Surrogate-model predictions

At the estimated r2SCAN+rVV10 level, Li(110) (Im-3m) deposited on SrZnF<sub>4</sub>(112) (I4<sub>1</sub>/a) (remark: this method failed a lab check: work of separation) shows a work of interfacial separation of 1.77 J m-2.
At the estimated r2SCAN+rVV10 level, Pm-3m TiRe(100) on P63/mmc Nb2GaC(0001) shows a work of interfacial separation of 5.63 J m-2.
At the estimated r2SCAN+rVV10 level, Au(100) (Fm-3m) deposited on PtIn<sub>2</sub>(110) (Fm-3m) shows a work of interfacial separation of 2.29 J m-2.
According to estimated r2SCAN+rVV10, I41md NbP(001) on Pm-3m NdCd(110) has a work of interfacial separation of 2.99 J m-2.
According to estimated r2SCAN+rVV10, Sm<sub>2</sub>O<sub>2</sub>S(0001) (P-3m1) deposited on ZnS(111)B (F-43m) has a work of interfacial separation of 0.58 J m-2.
According to estimated r2SCAN+rVV10, LaZn(110) (Pm-3m) deposited on La<sub>2</sub>Hf<sub>2</sub>O<sub>7</sub>(110) (Fd-3m) (remark: this method failed a lab check: work of separation) has a work of interfacial separation of 1.21 J m-2.
At the estimated r2SCAN+rVV10 level, HfRu(110) (Pm-3m) deposited on TeO<sub>3</sub>(10-11) (R-3c) (remark: this method failed a lab check: work of separation) shows a work of interfacial separation of 6.22 J m-2.
At the estimated r2SCAN+rVV10 level, P63/mmc Hf(10-10) on Fm-3m HgPo(110) shows a work of interfacial separation of 2.79 J m-2.
According to estimated r2SCAN+rVV10, Ta<sub>5</sub>B<sub>6</sub>(010) (Cmmm) deposited on PrH<sub>2</sub>(111) (Fm-3m) has a work of interfacial separation of 2.98 J m-2.
At the estimated r2SCAN+rVV10 level, YAg(100) (Pm-3m) deposited on Ag(111) (Fm-3m) shows a work of interfacial separation of 2.42 J m-2.
According to estimated r2SCAN+rVV10, TaO<sub>2</sub>(100) (P4<sub>2</sub>/mnm) deposited on TaSi<sub>2</sub>(0001) (P6<sub>4</sub>22) has a work of interfacial separation of 2.06 J m-2.
At the estimated r2SCAN+rVV10 level, P42/mnm MnF2(100) on P42/mnm ZnF2(100) shows a work of interfacial separation of 1.5 J m-2.
According to estimated r2SCAN+rVV10, Im-3m Mo(110) on P-3m1 Ti2O(0001) has a work of interfacial separation of 5.69 J m-2.
At the estimated r2SCAN+rVV10 level, Ti<sub>3</sub>AlN(100) (Pm-3m) deposited on PbS(110) (Fm-3m) (remark: this method failed a lab check: work of separation) shows a work of interfacial separation of 1.71 J m-2.
According to estimated r2SCAN+rVV10, LaMg(111) (Pm-3m) deposited on TmAu(111) (Pm-3m) has a work of interfacial separation of 2.21 J m-2.
At the estimated r2SCAN+rVV10 level, LaCu<sub>2</sub>(0001) (P6/mmm) deposited on NbGe<sub>2</sub>(0001) (P6<sub>2</sub>22) shows a work of interfacial separation of 2.95 J m-2.
At the estimated r2SCAN+rVV10 level, BaTiO<sub>3</sub>(210) (P4mm) deposited on CdCl<sub>2</sub>(0001) (R-3m) shows a work of interfacial separation of 0.33 J m-2.
According to estimated r2SCAN+rVV10, TiRe(100) (Pm-3m) deposited on PdSi(101) (Pnma) has a work of interfacial separation of 4.56 J m-2.
At the estimated r2SCAN+rVV10 level, Hf<sub>5</sub>Ge<sub>3</sub>(0001) (P6<sub>3</sub>/mcm) deposited on Ta<sub>2</sub>C(0001) (P-3m1) shows a work of interfacial separation of 4.35 J m-2.
According to estimated r2SCAN+rVV10, Sc<sub>3</sub>InN(100) (Pm-3m) deposited on ZnCl<sub>2</sub>(100) (Pna2<sub>1</sub>) (remark: this method failed a lab check: work of separation) has a work of interfacial separation of 1.54 J m-2.
At the estimated r2SCAN+rVV10 level, P63/mmc NiSb(10-10) on P63/mcm Hf5Si3(0001) shows a work of interfacial separation of 2.77 J m-2.
At the estimated r2SCAN+rVV10 level, NdCd(100) (Pm-3m) deposited on Cu<sub>3</sub>Sn(001) (Pmmn) shows a work of interfacial separation of 2.39 J m-2.
According to estimated r2SCAN+rVV10, HoTe(100) (Fm-3m) deposited on BaAg<sub>5</sub>(0001) (P6/mmm) has a work of interfacial separation of 1.26 J m-2.
At the estimated r2SCAN+rVV10 level, P-62m TaN(10-10) on R-3m Sr2NBr(0001) (remark: this method failed a lab check: work of separation) shows a work of interfacial separation of 0.64 J m-2.
At the estimated r2SCAN+rVV10 level, Cmcm LaRh(010) on I41/amd Mo2N(100) shows a work of interfacial separation of 2.5 J m-2.
According to estimated r2SCAN+rVV10, CaTi<sub>2</sub>O<sub>4</sub>(001) (Cmcm) deposited on Cu<sub>2</sub>ZnSiS<sub>4</sub>(110) (Pmn2<sub>1</sub>) (remark: this method failed a lab check: work of separation) has a work of interfacial separation of 0.98 J m-2.
At the estimated r2SCAN+rVV10 level, Mo<sub>3</sub>Ge(110) (Pm-3n) deposited on Mo<sub>2</sub>C(010) (Pbcn) shows a work of interfacial separation of 5.35 J m-2.
According to estimated r2SCAN+rVV10, CuAlO<sub>2</sub>(01-12) (R-3m) deposited on Ba<sub>2</sub>CaWO<sub>6</sub>(110) (I4/m) has a work of interfacial separation of 1.69 J m-2.
According to estimated r2SCAN+rVV10, TiSi<sub>2</sub>(001) (Fddd) deposited on ThN(111) (Fm-3m) has a work of interfacial separation of 3.03 J m-2.
According to estimated r2SCAN+rVV10, Pm-3m YZn(100) on I-42d CuBSe2(101) (remark: this method failed a lab check: work of separation) has a work of interfacial separation of 2.41 J m-2.
At the estimated r2SCAN+rVV10 level, YGe<sub>3</sub>(010) (Cmcm) deposited on Gd<sub>3</sub>BiO<sub>3</sub>(100) (C2/m) (remark: this method failed a lab check: work of separation) shows a work of interfacial separation of 1.88 J m-2.
At the estimated r2SCAN+rVV10 level, Pm-3m Sc3InN(110) on P-3m1 Mg3Nb6O11(11-20) (remark: this method failed a lab check: work of separation) shows a work of interfacial separation of 2.78 J m-2.